# Values estimated by a neural network (not first-principles results)

[ML-r2SCAN meta-GGA] calcium azide (Ca(N3)2) (space group Fddd, No. 70), (010) face: γ_surf = 0.32 J m-2
[ML-HSE06 + spin-orbit coupling] Hg0.0625Zn0.125Cd0.8125S0.5Se0.1875Te0.3125/AlAs1−xSbx (x = 0.125) heterojunction on In0.125Al0.25Ga0.625As(110) (remark: this method failed a lab check): ΔE_c (AlAs0.875Sb0.125 relative to Hg0.0625Zn0.125Cd0.8125S0.5Se0.1875Te0.3125) = 0.70 eV
[ML-r2SCAN meta-GGA] LiSrNpO5 (space group C2/c, No. 15) (remark: without LO-TO splitting): highest optical phonon frequency at Γ = 798 cm-1
[ML-HSE06 hybrid DFT] Li3LaTi2Ta2O12 (space group Pn-3, No. 201): optical permittivity ε_opt = 4.95
[ML-r2SCAN meta-GGA] Zr12Cr4Si3As6 (space group C2/m, No. 12): ω_p = 1.63 eV
[ML-r2SCAN+U and HSE06] CsCoF3 (space group Cmcm, No. 63): optical permittivity ε_opt = 2.38
[ML-r2SCAN meta-GGA] lanthanum aluminate (LaAlO3) (space group Imma, No. 74), neutral aluminum-site vacancy (V_Al), Al-rich chemical potentials: ΔE_f = 13.12 eV
[ML-r2SCAN+rVV10] amorphous Ge21Sn17Se35Te27 (remark: a learned potential made the glass): ΔE_f = -0.15 eV per atom
[ML-r2SCAN with HSE06 band edges] MoCu2O2 (space group I41/amd, No. 141), copper-on-molybdenum antisite (Cu_Mo), at the allowed chemical potentials that minimize its formation energy (remark: further charges may be stable): defect formation enthalpy with the Fermi energy at midgap = 1.93 eV
[ML-r2SCAN meta-GGA] CaSiO3 (space group Pnma): direction-averaged coefficient of linear thermal expansion (CLTE) at 300 K = 9.1 ×10⁻⁶ K⁻¹
[ML-HSE06 with spin-orbit coupling where it matters, averaged at 300 K, over all directions] ZnCN2 (space group I-42d): HSE06 mean hole effective mass m_h* = 1.93 m_e
[ML-r2SCAN meta-GGA] Na3Mg2V2Ni2O10 (space group P1, No. 1): estimated E_g = 0.73 eV
[ML-r2SCAN with HSE06 band edges] CaAlTaO5 (space group C2/c, No. 15), cobalt dopant on a tantalum site (Co_Ta), at the allowed chemical potentials that minimize its formation energy (remark: further charges may be stable): defect formation enthalpy with the Fermi energy at midgap = 1.36 eV
[ML-r2SCAN meta-GGA] Ca15Sn16TeO48 (space group P1, No. 1), absolute temperature 300 K: lattice thermal conductivity κ_l in the absence of isotopic disorder = 4.3 W/m·K
[ML-r2SCAN+rVV10 with HSE06 band edges] BiTlS2 (space group Pnma, No. 62), bismuth-on-thallium antisite (Bi_Tl), at the allowed chemical potentials that minimize its formation energy (remark: further charges may be stable): defect formation enthalpy with the Fermi energy at midgap = -0.03 eV
[ML-r2SCAN meta-GGA] a-Ge0.66Sc0.2P0.14O1.97 (remark: a learned potential made the glass): DC dielectric constant = 7.6
[ML-r2SCAN+rVV10] a-Si-H-N (8 at.% H and 6 at.% N, balance Si, 2.283 g/cm3) (remark: a learned potential made the glass): E = 110 GPa
[ML-HSE06 hybrid DFT] Al4Ge3O12 (space group C2/m, No. 12): heat of formation = -2.45 eV per atom
[ML-r2SCAN with HSE06 band edges] Al2SbP (space group P-4m2), Sb on P's site, in the growth that favours it most (remark: further charges may be stable): defect formation enthalpy with the Fermi energy at midgap = -0.03 eV
[ML-r2SCAN with HSE06 band edges] Ba2SrO3 (space group Immm, No. 71), sodium dopant on a strontium site (Na_Sr), at the allowed chemical potentials that minimize its formation energy (remark: further charges may be stable): defect formation enthalpy with the Fermi energy at midgap = -0.36 eV
[ML-r2SCAN meta-GGA] a-Ti0.42Sc0.39Pb0.19O1.615 (remark: a learned potential made the glass): DC dielectric constant = 25.2
[ML-r2SCAN meta-GGA] Y2SnAtI (space group P212121, No. 19): bulk modulus = 20.4 GPa
[ML-r2SCAN, without spin-orbit coupling, over all directions] MgSe3O7 (space group P21/c): average electron effective mass = 2.56 m_e
[ML-r2SCAN with HSE06 band edges] HfW2/AlN (000-1) Schottky contact (remark: this method failed a lab check): barrier height Φ_Bn = 1.15 eV